Estimates from a network trained on simulations for real and hypothetical materials (not calculations).

Mo2N deposited on N-terminated diamond(001) / ML-r²SCAN / interface energy: 2.87 J/m²
V3Si deposited on diamond(111) / ML-r²SCAN / interface energy: 3.06 J/m²
V2C on GaN(0001) / ML-r²SCAN / interface energy: 1.11 J/m²
ZrIr3 deposited on 4H-SiC(000-1) / ML-r²SCAN / interface energy: 1.22 J/m²
Ru2Si deposited on InGaAs2(001) / ML-r²SCAN / interface energy: 1.12 J/m²
Ta2AlC deposited on CdS(0001) / ML-r²SCAN / interface energy: -0.45 J/m²
ZrRh3 deposited on ZnO(0001) / ML-r²SCAN / interface energy: -0.86 J/m²
AuPb2 deposited on GaSb(110) / ML-r²SCAN / interface energy: 0.48 J/m²
PtGa2 deposited on BP(001) / ML-r²SCAN / interface energy: 1.10 J/m²
HfNi2Ga deposited on InP(001) / ML-r²SCAN / interface energy: 0.19 J/m²
EuSi2 deposited on InP(001) / ML-r²SCAN / interface energy: -0.26 J/m²
IrGa deposited on ZnTe(001) / ML-r²SCAN / interface energy: 0.85 J/m²
Nb3Ga deposited on Ge(001) / ML-r²SCAN / interface energy: 0.52 J/m²
Fe5Si3 on AlGaSb2(001) / ML-r²SCAN / interface energy: 1.78 J/m²
ZrB2 deposited on GaN(0001) / ML-r²SCAN / interface energy: 0.37 J/m²
ScAs on CdTe(001) / ML-r²SCAN / interface energy: 0.43 J/m²
VIr deposited on Cd2SeTe(001) / ML-r²SCAN / interface energy: 1.30 J/m²
HfNi2Si2 deposited on InAlAs2(110) / ML-r²SCAN / interface energy: 1.19 J/m²
WC deposited on SiGe(110) / ML-r²SCAN / interface energy: 2.44 J/m²
BeCu deposited on AlN(000-1) / ML-r²SCAN / interface energy: 1.76 J/m²
Ni3Ge deposited on AlSb(110) / ML-r²SCAN / interface energy: 0.79 J/m²
IrSi on O-terminated diamond(111) / ML-r²SCAN / interface energy: -3.49 J/m²
Rh2Sn deposited on InAs(001) / ML-r²SCAN / interface energy: 0.61 J/m²
Nb3Te on c-BN(110) / ML-r²SCAN / interface energy: 3.30 J/m²
Zn deposited on 4H-SiC(0001) / ML-r²SCAN / interface energy: 1.66 J/m²
LaH2 deposited on InGaP2(110) / ML-r²SCAN / interface energy: -0.80 J/m²
MoPt2Si3 on ZnO(0001) / ML-r²SCAN / interface energy: -0.80 J/m²
W deposited on GaN(10-10) / ML-r²SCAN / interface energy: 2.46 J/m²
LaPd3 deposited on ZnO(000-1) / ML-r²SCAN / interface energy: -0.80 J/m²
HfRh3 deposited on Si(001), with Mo segregation / ML-r²SCAN / interface energy: -0.60 J/m²
LaPt5 deposited on CdZnTe2(001) / ML-r²SCAN / interface energy: 0.35 J/m²
LaCu2 deposited on BAs(110) / ML-r²SCAN / interface energy: -0.75 J/m²